Q: What does ML-r2SCAN meta-GGA give for CuSiNiO4 (No. 187)?
A: The G is 49 GPa.

Task: estimate the ML-r²SCAN+rVV10 result for melt-quenched amorphous BaAlSiPOxNy (Ba:Al:Si:P = 42:29:18:11, O:N = 66:34) (remark: a learned potential made the glass).
Answer: formation energy -2.5 eV per atom

Task: estimate the ML-r2SCAN meta-GGA result for palladium zirconium fluoride (PdZrF6) (No. 2).
Answer: electron band mass 20 mₑ

Q: What does ML-r2SCAN meta-GGA give for CoTi3O7 (P-1)?
A: The ΔEf is -2.9 eV per atom.

Q: What does an ML model of a calculation of effective masses (r²SCAN on HSE06's structure, without spin-orbit coupling) give for LiBi4Mg2O4F9 (No. 9)?
A: The average effective mass of holes is 8 mₑ.

Task: estimate the ML-RPBE result for the (001) surface of PdTaSn4 (I4/mcm).
Answer: Ead of O using RPBE 0.4 eV

Q: What does ML-r²SCAN+rVV10 give for a film of YCo5 (0001) (P6/mmm) on GeTe (110) (Fm-3m), lattice match 2 (remark: this method failed a lab check)?
A: The work of separation W_sep is 2.6 J m⁻².

Q: What does ML-HSE06 hybrid DFT give for gadolinium yttrium gallium oxide (GdY17Ga6O36) (No. 1)?
A: The estimated band gap is 5.5 eV.

Task: estimate the ML-r2SCAN meta-GGA result for the (113) surface of SrPtAl6 (P4/mmm).
Answer: E_vac − EF 4.0 eV

Q: What does ML-RPBE give for the (10-11) facet of hafnium copper antimonide (Hf5CuSb3) (No. 193)?
A: The Ead of O using RPBE is -2.8 eV.

Task: estimate the ML-GW (G₀W₀@r²SCAN) result for rubidium lanthanum zinc sulfide (RbLaZnS3) (No. 63).
Answer: estimated band gap 4.4 eV

Task: estimate the ML-r2SCAN meta-GGA result for ZrRh3 on Ga2AsP(001).
Answer: γ_int 0.0 J m⁻²

Task: estimate the ML-r2SCAN meta-GGA result for Ca28Ga11 (Imm2).
Answer: ΔEf -0.3 eV per atom

Task: estimate the ML-r²SCAN+rVV10 with HSE06 band edges result for I4/mmm Gd2BiO2(001) on P-3m1 BaMg2As2(10-11) (remark: this method failed a lab check; 4f levels left out).
Answer: n-type Schottky barrier 0.2 eV

Task: estimate the ML-HSE06 hybrid DFT result for V2GeO5 (No. 44).
Answer: ion-clamped dielectric constant 4.1

Task: estimate the ML-r2SCAN meta-GGA result for Mg3PtIn3 (P63/mmc).
Answer: G 24 GPa

Task: estimate the ML-r2SCAN meta-GGA result for a neutral O vacancy in CrGe3V8O16 (P-6m2) (O-rich).
Answer: ΔEf 4.4 eV

Q: What does ML-r²SCAN+rVV10 with HSE06 band edges give for GaP (110) (F-43m) grown on Mg3Sb2 (0001) (P-3m1), lattice match 3?
A: The band offset VBM(film) − VBM(substrate) is -0.7 eV.

Q: What does ML-r2SCAN meta-GGA give for BCr5Se8 (No. 216)?
A: The G is 37 GPa.

Q: What does ML-r²SCAN+U+rVV10 give for CaFe2IBr7 (No. 10) (at 300 kelvin)?
A: The lattice thermal conductivity without isotope scattering is 0.6 W/mK.

Task: estimate the ML-r2SCAN meta-GGA result for strontium metaantimonate (No. 12) (at 300 kelvin).
Answer: lattice thermal conductivity without isotope scattering 10 W/mK

Q: What does ML-r²SCAN on a learned potential's paths give for Sc migration by the vacancy mechanism in Sc4SnS2 (Cmcm) (path: the easiest)?
A: The E_mig is 1.3 eV.

Q: What does ML-r²SCAN+rVV10 give for melt-quenched amorphous Si0.54Y0.39Hf0.07O1.805 (remark: a learned potential made the glass)?
A: The formation energy is -3.4 eV per atom.

Task: estimate the ML-r²SCAN+rVV10 result for sodium platinum zirconium selenide (NaPtZr2Se6) (No. 194).
Answer: G 15 GPa

Q: What does ML-r2SCAN meta-GGA give for melt-quenched amorphous LaYSrOxNy (La:Y:Sr = 54:36:10, O:N = 67:33) (remark: a learned potential made the glass)?
A: The static relative permittivity εr is 24.

Task: estimate the ML-r²SCAN+rVV10 result for amorphous Mg23In10Te45Se22 (remark: a learned potential made the glass).
Answer: formation energy -0.5 eV per atom

Task: estimate the ML-r2SCAN meta-GGA result for melt-quenched amorphous BAlOxNy (B:Al = 69:31, O:N = 76:24) (remark: a learned potential made the glass).
Answer: static relative permittivity εr 5.4

Task: estimate the ML-HSE06 + spin-orbit coupling result for the interface of GaAs1−xSbx (x = 0.9375) with Al0.9375Ga0.0625As0.1875Sb0.8125 on a (001) InP substrate (remark: this method failed a lab check).
Answer: band offset CBM(second layer) − CBM(first layer) 0.0 eV

Q: What does ML-r²SCAN+rVV10 give for Ge3Te2Cl6 (No. 2)?
A: The estimated band gap is 1.2 eV.

Task: estimate the ML-r²SCAN+rVV10 with HSE06 band edges result for BaSrTi2O6 (110) (I4mm) [perovskite (100)] grown on La2O3 (0001) (P-3m1).
Answer: band offset VBM(film) − VBM(substrate) -0.3 eV

Q: What does an ML model of a dielectric-dependent hybrid + spin-orbit coupling give for the interface of β-Al0.75In0.5Ga0.75O3 with β-AlInxGa1−xO3 (x = 0.5) on a (010) β-Ga2O3 substrate (remark: this method failed a lab check)?
A: The band offset CBM(second layer) − CBM(first layer) is 0.1 eV.

Task: estimate the ML-r²SCAN+rVV10 result for melt-quenched amorphous La0.88Al0.07P0.05O1.55 (remark: a learned potential made the glass).
Answer: dens. 6.0 g/cm3